Estimates for ideal, clean interfaces

## Cmcm ScSi(010) on C2/m Sc2Si2O7(110)
estimated r2SCAN+rVV10 results
remark: this method failed a lab check: work of separation
work of separation: 1.16 J m⁻²